Values estimated by a neural network for known or invented materials (not simulated directly):

1. matlockite-type PbBrF (001)/cubic Ge (111) junction: ML-r²SCAN+rVV10 (remark: this method failed a lab check) interfacial work of separation 0.48 J/m2
2. tetragonal LaOF (101)/tetragonal Ga<sub>2</sub>AsP (100) [zincblende (110)] junction: ML-r²SCAN+rVV10 (remark: this method failed a lab check) interfacial work of separation 1.18 J/m2